Estimated by a model fitted to DFT

Within surrogate r2SCAN+rVV10, P63/mmc AuSn(10-11) on Ibam Ba2ZnAs2(010) (remark: this method failed a lab check: work of separation) is found to have a work of separation W_sep of 1.16 J m⁻². Fm-3m Cu(100) on Ama2 Sr2GeSe4(010) was studied in surrogate r2SCAN+rVV10 (remark: this method failed a lab check: work of separation), where its work of separation W_sep equals 0.94 J m⁻². P-3m1 Sb2Te(0001) on P63/mmc Tm(0001) was studied in surrogate r2SCAN+rVV10, where its work of separation W_sep equals 2.35 J m⁻². F-43m BP(100) grown on P6_3/mmc SrAgP(0001) was studied in surrogate r2SCAN+rVV10, where its work of separation W_sep equals 1.33 J m⁻². Within surrogate r2SCAN+rVV10, Pm-3m TiRu(110) on P-62m Pd2Ge(10-10) is found to have a work of separation W_sep of 4.07 J m⁻². Within surrogate r2SCAN+rVV10, P-3m1 Sc2C(10-10) grown on Cmcm BaPdS2(110) (remark: this method failed a lab check: work of separation) is found to have a work of separation W_sep of 2.44 J m⁻². Fm-3m Mg2Si(110) grown on Pnma Sb2S3(100) was studied in surrogate r2SCAN+rVV10, where its work of separation W_sep equals 0.87 J m⁻². Im-3m Ta(100) grown on P6/mmm YGa2(10-11) was studied in surrogate r2SCAN+rVV10, where its work of separation W_sep equals 2.83 J m⁻².